Machine-learning estimates, not calculations

compound; method; remark; interfacial work of separation [J/m^2]
Rh (110) (Fm-3m)/KErS2 (0001) (R-3m) interface; ML-predicted r2SCAN+rVV10; this method failed a lab check: work of separation; 0.65
V3Sb (110) (Pm-3n)/BeF2 (10-10) (P3121) interface; ML-predicted r2SCAN+rVV10; this method failed a lab check: work of separation; 1.3
Ni3C (01-12) (R-3c)/ZnTiO3 (0001) (R-3) interface; ML-predicted r2SCAN+rVV10; this method failed a lab check: work of separation; 2.37
Ni (100) (Fm-3m)/LaCuO3 (01-12) (R-3c) interface; ML-predicted r2SCAN+rVV10; -; 3.79
MgBe2N2 (0001) (P-3m1)/C (100) (Fd-3m) interface; ML-predicted r2SCAN+rVV10; -; 1.71
LiNbO2 (0001) (P63/mmc)/AlF3 (0001) (R-3c) interface; ML-predicted r2SCAN+rVV10; -; 0.69
FeRh (100) (Pm-3m)/ZrSi2 (021) (Cmcm) interface; ML-predicted r2SCAN+rVV10; -; 3.75
MnAs (10-10) (P63/mmc)/Fe3Si (110) (Fm-3m) interface; ML-predicted r2SCAN+rVV10; -; 2.18
P63/mcm Hf5Si3(10-10) on P21/c Pd7Se2(001); ML-predicted r2SCAN+rVV10; -; 4.28
Ca (100) (Fm-3m)/Ca3WO6 (001) (P21/c) interface; ML-predicted r2SCAN+rVV10; this method failed a lab check: work of separation; 1.71
RuB2 (001) (Pmmn)/BiCuS2 (001) (Pnma) interface; ML-predicted r2SCAN+rVV10; this method failed a lab check: work of separation; 1.94
Pm-3m Ba3SnO(100) on Fm-3m LaN(100); ML-predicted r2SCAN+rVV10; this method failed a lab check: work of separation; 1.2